Neural-network predictions for possibly hypothetical materials (not first-principles results)

Q: What does ML-HSE06+D3 give for Al₁₀Y₃Gd₃Ba₆O₃₀ [No. 4]?
A: The heat of formation is -3.38 eV atom⁻¹.

Q: What does ML-DFT-r2SCAN give for Rh₄Pt₃Ge [No. 139]?
A: The heat of formation is -0.15 eV atom⁻¹.

Task: estimate the ML-r2SCAN+rVV10 result for Al₄OsFe [No. 141].
Answer: heat of formation -0.38 eV atom⁻¹

Q: What does ML-DFT-r2SCAN give for AuCd₂TlS₄ [No. 87]?
A: The heat of formation is -0.43 eV atom⁻¹.

Task: estimate the ML-DFT-r2SCAN result for Rh2GeSb [Pmc21].
Answer: heat of formation -0.56 eV atom⁻¹

Q: What does ML-DFT-r2SCAN give for GaInMgO₄ [No. 74]?
A: The heat of formation is -2.25 eV atom⁻¹.

Q: What does ML-r2SCAN+rVV10 give for Sn₂O₄Se [No. 8]?
A: The heat of formation is -1.45 eV atom⁻¹.

Q: What does ML-DFT-r2SCAN give for Ag2Pd4Ta [I4/mmm]?
A: The heat of formation is -0.24 eV atom⁻¹.

Q: What does ML-DFT-r2SCAN give for Hg₂Ga₁₆Sr₈TeS₃₂ [No. 4]?
A: The heat of formation is -1.25 eV atom⁻¹.

Task: estimate the ML-optB86b-vdW result for SnPbSe₂ [No. 26].
Answer: heat of formation -0.50 eV atom⁻¹

Task: estimate the ML-DFT-r2SCAN result for TiSrLi₂O₄ [No. 152].
Answer: heat of formation -2.91 eV atom⁻¹

Task: estimate the ML-r2SCAN+rVV10 result for TaSnS₄ [No. 12].
Answer: heat of formation -0.80 eV atom⁻¹

Q: What does ML-DFT-r2SCAN give for AlGa₂B₃ [No. 11]?
A: The heat of formation is 0.02 eV atom⁻¹.

Task: estimate the ML-r2SCAN+rVV10 result for Pb₂SnCu₂Hf₂O₁₂ [No. 1].
Answer: heat of formation -1.96 eV atom⁻¹

Q: What does ML-DFT-r2SCAN give for lithium zinc germanate (Li₂ZnGeO₄) [No. 31]?
A: The heat of formation is -2.04 eV atom⁻¹.

Q: What does ML-r2SCAN+U+rVV10 give for Pb₄NiSrCl₁₂ [No. 159]?
A: The heat of formation is -1.53 eV atom⁻¹.